I4Nb3Se8 (P2/m) | ML-r²SCAN+rVV10 | effective hole mass 3.4 m_e
LaCu2AlS4 (I222) | ML-r²SCAN | effective hole mass 0.49 m_e
O6TeW (R-3) | ML-r²SCAN+rVV10 | effective hole mass 3.23 m_e
C13H10N2O4 (P-1) | ML-r²SCAN+rVV10 | effective hole mass 8.2 m_e